# Estimates from a network trained on simulations

crystal & space group & case & method & ionization energy [eV] \\
\hline
ScGaS$_{2}$ (01$\bar{1}$5) & R$\bar{3}$m, #166 & - & ML-r2SCAN+D4 & 4.65 \\
PbGeO3 & R-3 & (0001) surface & ML-r2SCAN+rVV10 & 5.07 \\